{"compound": "Pd₃AuSi₄", "space_group": "Pm", "method": "ML-r2SCAN", "ε_2^inter(1.25 eV)": 15.9}
{"compound": "CaCu₂In", "space_group": "Fm3̄m", "method": "ML-r2SCAN", "ε_2^inter(1.25 eV)": 25.6}
{"compound": "ZrPd₃Al₂", "space_group": "P4/mmm", "method": "ML-r2SCAN", "ε_2^inter(1.25 eV)": 19.3}
{"compound": "Y₆Co₂Rh", "space_group": "Immm", "method": "ML-r2SCAN", "ε_2^inter(1.25 eV)": 29.2}
{"compound": "CaYSbTe", "space_group": "P4/mmm", "method": "ML-r2SCAN+rVV10", "ε_2^inter(1.25 eV)": 6.2}
{"compound": "LaPd₂AuSi", "space_group": "P4/nmm", "method": "ML-r2SCAN", "ε_2^inter(1.25 eV)": 19.7}
{"compound": "SnYBiO₂", "space_group": "I4mm", "method": "ML-r2SCAN", "ε_2^inter(1.25 eV)": 3.22}
{"compound": "MgAg2Zn9", "space_group": "P4/mmm", "method": "ML-r2SCAN", "ε_2^inter(1.25 eV)": 39.6}